Rough figures, taken from calculations and perturbed at random.

In the approximate HSE06+SOC description of the InxGa1−xP (x = 0.5625)/AlAs heterojunction, strained to AlAs (001), the barrier height for electrons going from In0.5625Ga0.4375P to AlAs is 0.0 eV.
This section concerns WTe2 on SnS (remark: this method failed a lab check: barrier for holes), whose barrier height for holes going from SnS to WTe2 in approximate r2SCAN+rVV10 with HSE06 band edges is about -0.2 eV.
The approximate r2SCAN (0/−) defect level above the top of the valence band for the vacancy-Cl pair (V(Si)–Cl(C)) in 4H-SiC is 1.60 eV.
Within the approximate r2SCAN+rVV10 with HSE06 band edges approximation, the barrier height for holes going from HfSe2 to PbFI for the PbFI/HfSe2 vdW heterojunction (remark: this method failed a lab check: barrier for holes) takes the value 0.94 eV.
The entry for the Zn-Mg pair (Zn(Cu)–Mg(Cu)) in cubic Cu2O (Pn-3m) (remark: the host may rearrange around Mg_Cu–Zn_Cu(0)) records the approximate HSE06 complex binding energy (energy released on pairing) for neutral defects as 1.47 eV.
Checked the approximate HSE06 complex binding energy (energy released on pairing) for neutral defects for the Mg-Be pair (Mg(Ga)–Be(Ga)) in beta-Ga2O3 (C2/m) and got 0.76 eV.
The unrelaxed W_ad for a Ru gate on a-SiO2 (remark: a learned potential made the glass), according to approximate r2SCAN, is 0.67 J/m².
Note that the approximate HSE06 metastable (+/0) defect level below the bottom of the conduction band for O on N's site next to interstitial H in wurtzite AlN (P63mc) is about 4.21 eV.
Our approximate r2SCAN estimate of the lowest energy found at a separation of 4.5 Å relative to the nearest-neighbor pair (charge state +1) for the Sn-Sc pair (Sn(Ga)–Sc(Ga)) in wurtzite GaN is about 0.01 eV.
Modelling H migration by the interstitial mechanism in BN (F-43m, zinc-blende, charge -1) with approximate HSE06, one finds that the E_m (3D) is about 1.56 eV.
If you need the barrier height for holes going from Nb2O5 to InGaP2 for the monoclinic Nb2O5(001)/tetragonal InGaP2(100) [zincblende (110)] heterojunction, approximate r2SCAN+rVV10 with HSE06 band edges gives -3.0 eV.
The complex binding energy (energy released on pairing) for neutral defects that approximate HSE06 assigns to Hf on Si's site next to a vacancy of O in alpha-quartz SiO2 (P3221) is -0.12 eV.
The approximate r2SCAN dopant energy at the interface relative to that in bulk In0.5Ga0.5P for Sn substituting for Al, Ga or In at the In0.5Al0.5P/In0.5Ga0.5P(001) interface (at a coverage of 1.55 × 10¹⁴ atoms cm⁻²) is 0.02 eV.
The table lists the approximate r2SCAN maximum saddle-point energy of jumps in which the solute moves for C migration by the vacancy mechanism in ZrSiO4 (I41/amd, zircon-type, on O's site, paired with a vacancy of O, charge -2) as about 4.43 eV.
The (4+/2+) defect level above the top of the valence band that approximate HSE06 assigns to the S-O pair (S(C)–O(C)) in 4H-SiC (P63mc) (remark: O_C–S_C(+4) may not be converged) is 1.1 eV.
According to approximate HSE06 (Ansatz, on a learned potential's structure, coarse mesh), the grain boundary segregation energy per defect for a Σ5(210) copper grain boundary with carbon segregated to interstitial site 2 in a 2-fold supercell equals -0.7 eV.
